Machine-learning estimates, not calculations

| crystal | method | remark | work of separation [J/m²] |
|---|---|---|---|
| RbH(100) covered by BiOBr(001) | surrogate r2SCAN+rVV10 | - | 0.2 |
| LaSb(100) covered by TaIr3(111) | surrogate r2SCAN+rVV10 | - | 2.5 |
| In6WO12(0001) covered by VIr3(111) | surrogate r2SCAN+rVV10 | this method failed a lab check: work of separation | 1.7 |
| SeO2(100) covered by Pt3Si(11-1) | surrogate r2SCAN+rVV10 | this method failed a lab check: work of separation | 0.7 |
| Nb3Au(100) covered by PrCd(110) | surrogate r2SCAN+rVV10 | - | 2.8 |
| Cs(100) covered by Pd13Te3(100) | surrogate r2SCAN+rVV10 | - | 1.4 |
| Zr5Al3C(10-10) covered by Al(110) | surrogate r2SCAN+rVV10 | - | 2.8 |
| CsF(100) covered by Cu2CdSnTe4(001) | surrogate r2SCAN+rVV10 | - | 0.3 |
| SnO2(101) covered by monoclinic MoO2(10-1) | surrogate r2SCAN+rVV10 | this method failed a lab check: work of separation | 3.5 |
| R-3m RbTmS2(10-11) on F-43m ThNiSn(110) | surrogate r2SCAN+rVV10 | - | 1.2 |
| Ta2Ni(110) covered by PdHg(110) | surrogate r2SCAN+rVV10 | - | 3.6 |
| InTe(100) covered by body-centered cubic W(110) | surrogate r2SCAN+rVV10 | - | 2.3 |
| Co2MnSi(110) covered by MgPd(111) | surrogate r2SCAN+rVV10 | - | 3 |
| Pm-3m MgPd(111) on I-4 Ni3P(110) | surrogate r2SCAN+rVV10 | - | 2.6 |
| RbO(013) covered by ZrS(001) | surrogate r2SCAN+rVV10 | this method failed a lab check: work of separation | 0.2 |
| Fm-3m SrS(100) on Pnma TlF3(010) | surrogate r2SCAN+rVV10 | - | 1.1 |
| Pd4Se(100) covered by LuRh2(110) | surrogate r2SCAN+rVV10 | - | 3.8 |
| P-62m Pt2Ge(10-10) on R-3m RbTmS2(0001) | surrogate r2SCAN+rVV10 | this method failed a lab check: work of separation | 0.4 |
| BaAl2O4(0001) covered by CoSn2(110) | surrogate r2SCAN+rVV10 | this method failed a lab check: work of separation | 1.2 |
| Rb2PtS2(011) covered by WC(10-11) | surrogate r2SCAN+rVV10 | this method failed a lab check: work of separation | 0.9 |
| MoSi2(110) covered by Mo2B(001) | surrogate r2SCAN+rVV10 | - | 4.8 |
| Si2N2O(100) covered by WTe2(001) | surrogate r2SCAN+rVV10 | this method failed a lab check: work of separation | 0.4 |
| SiC(110) [F-43m] covered by Ni3P(100) | surrogate r2SCAN+rVV10 | this method failed a lab check: work of separation | 3.1 |
| R-3m Bi(0001) on P-31c Ti3O(10-10) | surrogate r2SCAN+rVV10 | - | 2.1 |